Surrogate-model predictions

When a molybdenum–manganese defect pair (Mo_Hf–Mn_i) in hafnium oxide (HfO2) [Pca21] is calculated with estimated HSE06 hybrid DFT, the pair binding energy (positive means attraction) for n-type limit, EF = Ec is -0.26 eV. When Se on Si's site next to interstitial vanadium (V, which isn't a vacancy) in diamond cubic Si [Fd-3m] is calculated with ML-predicted HSE06 hybrid DFT, the pair binding energy (positive means attraction) for (Se_Si–vanadium_i) (q = 0) formed from Se_Si (q = 0) + vanadium_i (q = 0) is 1.23 eV. When a beryllium–hafnium defect pair (Be_B–Hf_B) in h-BN is calculated with ML-estimated HSE06 hybrid DFT, the pair binding energy (positive means attraction) for (Be_B–Hf_B) (q = -1) formed from Be_B (q = -1) + Hf_B (q = 0) is 0.41 eV. We ran ML-HSE06 hybrid DFT on an arsenic–carbon defect pair (As_Al–C_Al) in alpha-Al2O3 [R-3c] and found that its pair binding energy (positive means attraction) for (As_Al–C_Al) (q = -3) formed from As_Al (q = -2) + C_Al (q = -1) is 2.35 eV. We ran estimated HSE06 hybrid DFT on Ge on Si's site next to Te on O's site in Si2N2O [Cmc21] (remark: shallow levels aren't counted) and found that its (1+/0) thermodynamic transition level below the conduction band edge is 5.33 eV. When Lu on Ga's site next to a vacancy of O in β-Ga2O3 [C2/m] is calculated with estimated HSE06 hybrid DFT, the pair binding energy (positive means attraction) for Fermi level at the host's own trapped hole's level is 0.12 eV. We ran ML-predicted HSE06 hybrid DFT on a lanthanum–silicon defect pair (La_Ti–Si_O) in anatase TiO2 [I41/amd] and found that its pair binding energy (positive means attraction) for (La_Ti–Si_O) (q = -3) formed from La_Ti (q = -1) + Si_O (q = -2) is -0.33 eV. When a hafnium–titanium defect pair (Hf_W–Ti_W) in tungstenite (WS2) [P63/mmc] is calculated with ML-predicted HSE06 hybrid DFT, the pair binding energy (positive means attraction) for EF = Ev + Eg/2 is -0.45 eV. When a tin–titanium defect pair (Sn_Si–Ti_Si) in 4H-SiC [P63mc] is calculated with ML-predicted HSE06 hybrid DFT (remark: shallow levels aren't counted), the (0/1-) thermodynamic transition level above the valence band edge is 3.02 eV. We ran ML-HSE06 hybrid DFT on a cadmium–tin defect pair (Cd_Hf–Sn_Si) in HfSiO4 [I41/amd] and found that its pair binding energy (positive means attraction) for p-type limit, EF = Ev is 0.24 eV. When Y on Ga's site next to a vacancy of Ga in zinc-blende GaAs [F-43m] is calculated with estimated HSE06 hybrid DFT (remark: shallow levels aren't counted), the (0/1-) thermodynamic transition level above the valence band edge is 0.24 eV. We ran ML-HSE06 hybrid DFT on a carbon–hafnium defect pair (C_O–Hf_Ge) in hexagonal GeO2 and found that its pair binding energy (positive means attraction) for (C_O–Hf_Ge) (q = +2) formed from C_O (q = +2) + Hf_Ge (q = 0) is 0.38 eV.